At the ML-DFT-r2SCAN level, CaHfB2O6 [Cm, #8] shows an electronic permittivity of 3.12.
According to ML-DFT-r2SCAN, C12H14O2S [P21] has an electronic permittivity by r2SCAN of 2.77.
According to ML-r2SCAN+U and HSE06, RuHfNbO6 [P42nm, #102] has an electronic permittivity of 5.91.
At the ML-DFT-HSE06 level, IrPd2Cl8 [P-1, #2] shows an electronic permittivity of 5.14.
According to ML-DFT-r2SCAN, calcium orthovanadate [R-3m, #166] has an electronic permittivity by r2SCAN of 3.79.
At the ML-DFT-HSE06 level, Mg2Mn(PO4)2 [P21/c, #14] shows an electronic permittivity of 2.50.
According to ML-PBEsol+U, LiInMo3O8 [Cc, #9] has an electronic permittivity of 6.62.
According to ML-DFT-r2SCAN, SrMg2O3 [P-3m1, #164] has an electronic permittivity by r2SCAN of 3.39.